formula  space group  method  net spin moment [Bohr magnetons per atom]
PdCu₃Br₆Cl₂  Pccn, No. 56  ML-r2SCAN+U+rVV10  0.00
Sr3Zr2In9  Immm  ML-r²SCAN  0.00
Ti2MoGe2  P4/mbm  ML-r²SCAN  0.00
Zn₁₂PdY₄  Im3̄m, No. 229  ML-r²SCAN  0.00